Machine-learning estimates, not calculations

- trigonal Ti3O(0001)/orthorhombic SrCaSi(100) interface: estimated r2SCAN+rVV10 (remark: this method failed a lab check: work of separation) work of separation 1.16 J m-2
- tetragonal CsAuCl3(112)/hexagonal BaAgSb(10-10) interface: estimated r2SCAN+rVV10 work of separation 1.08 J m-2
- PbFCl-type NdSF(001)/orthorhombic Ca2SnO4(010) interface: estimated r2SCAN+rVV10 work of separation 1.04 J m-2
- trigonal V6C5(0001)/hexagonal perovskite Ba5Ta4O15(0001) interface: estimated r2SCAN+rVV10 (remark: this method failed a lab check: work of separation) work of separation 0.46 J m-2
- tetragonal TaRu(101)/cubic Yb(110) interface: estimated r2SCAN+rVV10 work of separation 2.25 J m-2
- β-DyH2(111)/orthorhombic InI(001) interface: estimated r2SCAN+rVV10 (remark: this method failed a lab check: work of separation) work of separation 0.77 J m-2
- cubic La(110)/orthorhombic Ni3B(010) interface: estimated r2SCAN+rVV10 work of separation 3.7 J m-2
- pyrite-type PdSb2(100)/rutile-type RuO2(110) interface: estimated r2SCAN+rVV10 work of separation 1.59 J m-2
- Pm-3m NiAl(110) on I4/mcm Ta2B(211): estimated r2SCAN+rVV10 work of separation 4.21 J m-2
- corundum-type Cr2O3(01-12)/hexagonal AlN(11-20) interface: estimated r2SCAN+rVV10 work of separation 3.74 J m-2
- cubic TaC(100)/tetragonal BAsO4(100) interface: estimated r2SCAN+rVV10 (remark: this method failed a lab check: work of separation) work of separation 0.68 J m-2
- fcc Cu(111)/triclinic Mg2V2O7(001) interface: estimated r2SCAN+rVV10 (remark: this method failed a lab check: work of separation) work of separation 0.76 J m-2
- I4/m Zr5Te4(110) on P4/nmm BaHCl(101): estimated r2SCAN+rVV10 (remark: this method failed a lab check: work of separation) work of separation 0.55 J m-2
- tetragonal TaAs(001)/orthorhombic Bi2GeO5(100) interface: estimated r2SCAN+rVV10 (remark: this method failed a lab check: work of separation) work of separation 3.51 J m-2
- hexagonal Zr(10-10)/hexagonal NiAs(10-11) interface: estimated r2SCAN+rVV10 work of separation 4.01 J m-2
- Au(111) on a V-terminated aluminium diboride-type VB2(0001) substrate: estimated r2SCAN+rVV10 (remark: this method has passed no lab check, and failed one on pairs that react) work of separation 4.3 J m-2
- tetragonal CdGeAs2(110)/cubic CdS(110) interface: estimated r2SCAN+rVV10 work of separation 1.15 J m-2
- cubic TiC(100)/trigonal CaO2H2(0001) interface: estimated r2SCAN+rVV10 (remark: this method failed a lab check: work of separation) work of separation 0.58 J m-2
- H-phase Ti2AlN(0001)/cubic LuNiSb(110) interface: estimated r2SCAN+rVV10 (remark: this method failed a lab check: work of separation) work of separation 3.41 J m-2
- cubic Li2Te(110)/cubic CdF2(110) interface: estimated r2SCAN+rVV10 work of separation 1.15 J m-2
- MgCu2-type ScNi2(110)/rhombohedral PdCoO2(0001) interface: estimated r2SCAN+rVV10 work of separation 5.13 J m-2
- Nowotny–Juza LiZnN(110)/tetragonal AlGaAs2(100) [zincblende (110)] interface: estimated r2SCAN+rVV10 work of separation 1.37 J m-2
- pyrochlore Bi2Ir2O7(100)/spinel MgSc2S4(100) interface: estimated r2SCAN+rVV10 (remark: this method failed a lab check: work of separation) work of separation 2.02 J m-2
- body-centered cubic K(100)/tetragonal Co2B(101) interface: estimated r2SCAN+rVV10 work of separation 1.28 J m-2